Surrogate-model predictions

* hexagonal boron nitride, complex of substitutional C on the B site and substitutional W on the B site (CB–WB): surrogate HSE06 (remark: shallow levels aren't counted) trap depth Ec − Et (3+/2+) 4.92 eV
* theta-Al2O3 [C2/m], K on Al's site next to interstitial H: surrogate HSE06 (remark: shallow levels aren't counted) trap depth Ec − Et (+/0) 5.43 eV
* beta-trisilicon tetranitride, complex of substitutional B on the Si site and substitutional Ga on the N site (BSi–GaN): surrogate HSE06 (remark: shallow levels aren't counted) trap depth Ec − Et (3+/+) 4.93 eV
* zinc-blende GaAs [F-43m], Sr on Ga's site next to Ta on Ga's site: ML-predicted HSE06 (remark: shallow levels aren't counted) trap depth Ec − Et (0/-) 0.13 eV
* cubic Sc2O3 [Ia-3], Cd on Sc's site next to interstitial Na: surrogate HSE06 (remark: shallow levels aren't counted) trap depth Ec − Et (0/2-) 0 eV
* cubic diamond (carbon), complex of a substitutional Bi atom and a substitutional Fe atom (BiC–FeC): ML-estimated HSE06 (remark: shallow levels aren't counted) trap depth Ec − Et (-/2-) 0.12 eV
* magnesium monoxide (MgO) [Fm3̄m], complex of substitutional F on the O site and substitutional Re on the Mg site (FO–ReMg): ML-estimated HSE06 (remark: shallow levels aren't counted) trap depth Ec − Et (2+/+) 2.34 eV
* zinc-blende CdTe [F-43m], Ge on Cd's site next to interstitial F: ML-HSE06 (remark: shallow levels aren't counted) trap depth Ec − Et (+/-) 0.34 eV
* baddeleyite (zirconium(IV) oxide), complex of a Zr-site vacancy and a Ni interstitial defect (V_Zr–Niᵢ): ML-HSE06 (remark: shallow levels aren't counted) trap depth Ec − Et (3-/4-) 0.82 eV
* β-gallium sesquioxide, complex of substitutional Fe on the Ga site and a Ni interstitial defect (Fe_Ga–Niᵢ): estimated HSE06 (remark: shallow levels aren't counted) trap depth Ec − Et (0/-) 0.42 eV
* ordered Hf₀.₅Zr₀.₅O₂ [Pc], complex of substitutional P on the O site and substitutional W on the Hf site (PO–WHf), compositionally ordered alloy: ML-estimated HSE06 (remark: shallow levels aren't counted) trap depth Ec − Et (3-/4-) 0.35 eV